Estimates from a network trained on simulations (not calculations):

crystal; symmetry; system; functional; result
rhombohedral HgGeO3; R-3, No. 148; -; ML-r2SCAN; directionally averaged lattice thermal conductivity κ_l at 300 K for a monoisotopic composition (Peierls–Boltzmann equation, r2SCAN) 5.1 W m⁻¹ K⁻¹
tetragonal Na3BiO3; P4_2/mnm, No. 136; T = 300 K; ML-r2SCAN; lattice thermal conductivity without isotope scattering 2.47 W m⁻¹ K⁻¹
monoclinic Be2Si3O8; C2/m, No. 12; -; ML-r2SCAN; directionally averaged lattice thermal conductivity κ_l at 300 K for a monoisotopic composition (Peierls–Boltzmann equation, r2SCAN) 43 W m⁻¹ K⁻¹
monoclinic KMn(SO4)(OH); P2_1/c, No. 14; T = 300 K; ML-r²SCAN+U; lattice thermal conductivity without isotope scattering 1.32 W m⁻¹ K⁻¹
tetragonal ordered Ba0.5Ca0.5TiN2; P4mm, No. 99; T = 300 K; ML-r2SCAN; lattice thermal conductivity without isotope scattering 6.4 W m⁻¹ K⁻¹
BiIn7Se20; C2/c; temperature: 300; ML-r²SCAN+rVV10; directionally averaged lattice thermal conductivity κ_l at 300 K for a monoisotopic composition (Peierls–Boltzmann equation, r2SCAN) 0.78 W m⁻¹ K⁻¹
tetragonal SrTeO3; P4_1, No. 76; temperature: 300; ML-r2SCAN; directionally averaged lattice thermal conductivity κ_l at 300 K for a monoisotopic composition (Peierls–Boltzmann equation, r2SCAN) 0.85 W m⁻¹ K⁻¹
monoclinic RbAg2CuTe2; C2/m, No. 12; temperature: 300; ML-r²SCAN+rVV10; directionally averaged lattice thermal conductivity κ_l at 300 K for a monoisotopic composition (Peierls–Boltzmann equation, r2SCAN) 0.43 W m⁻¹ K⁻¹